{"formula": "Fe2Ge3", "sg": "No. 116", "case": "300 K", "xc": "ML-r2SCAN", "lattice thermal conductivity [W/(m K)]": 2.7}
{"formula": "CsNa5Be8O11", "sg": "No. 2", "xc": "ML-r2SCAN shifted to the HSE06 gap", "birefringence at long wavelengths": 0.015}
{"formula": "Ga2SiS", "sg": "No. 122", "xc": "ML-r2SCAN with spin–orbit coupling", "valence spin splitting [meV]": 3.7}
{"formula": "AlSF", "sg": "No. 194", "xc": "ML-r2SCAN", "volume [Å³/atom]": 16}